1. a-BaAgAsSe (atomic ratio Ba:Ag:As:Se = 11:9:17:63): ML-r²SCAN+rVV10 (remark: a learned potential made the glass) formation energy -0.3 eV/atom
2. orthorhombic Au2O(SO3)2 (space group Pba2), substitutional nitrogen impurity at the oxygen site (N_{O}): ML-HSE06 (remark: further charges may be stable) transition level above valence band (+1/0) 0.1 eV
3. tetragonal ordered ZnTe0.2Se0.8 (space group I-4): ML-LDA shear modulus 28 GPa
4. tetragonal Gd2Ag2O2TeSe (space group P4mm), oxygen vacancy defect (Vac_{O}): ML-HSE06 (remark: further charges may be stable) transition level above valence band (+1/0) 1.5 eV
5. a-Hf31P2O67: ML-r²SCAN (remark: a learned potential made the glass) static dielectric constant 18
6. triclinic Zr3Fe8Al (space group P-1): ML-r²SCAN plasma frequency 2.5 eV
7. rhombohedral Mg3Ni3PtO8 (space group R-3m): ML-HSE06 predicted band gap 4.0 eV
8. orthorhombic YO(O2) (space group Cmcm): ML-PBEsol, on the structure from r²SCAN+rVV10 electronic permittivity 7.1
9. CaWO4 (space group C2/m): ML-r²SCAN+U+rVV10 bulk modulus 58 GPa
10. monoclinic InFe3N4 (space group Cm), (Fe_In + In_Fe) defect complex, charge: 0: ML-r²SCAN energy to exchange two nearby atoms 0.1 eV
11. amorphous Ge19Ga12Se31Te38: ML-r²SCAN+rVV10 (remark: a learned potential made the glass) Young's modulus 22 GPa
12. CrB6MoAs10 (space group Pm), Ti on As's site: an ML model of the study of a defect (r²SCAN, against HSE06's band edges) (remark: further charges may be stable) defect's formation energy in mid-gap, under the growth that favours it 2.7 eV
13. Sc3Ni8Zn (space group R3m), (11-26) surface: an ML model of the study of adsorption in HSE06+D4 (starting from r²SCAN's structures) adsorption energy of OH by HSE06+D4 -2.0 eV
14. hexagonal V2GaBiO8 (space group P6222), vanadium-on-bismuth antisite: ML-DD-RSH-CAM (remark: further charges may be stable) transition level above valence band (0/-1) 3.4 eV
15. NaTaO3(010) (orthorhombic perovskite structure)–CuAu(101) interface: ML-r²SCAN+rVV10 (remark: this method failed a lab check) work of separation 0.6 J/m²
16. ScNi2 contact on Ge(001): ML-r²SCAN with HSE06 band edges (remark: this method failed a lab check) electron barrier 0.3 eV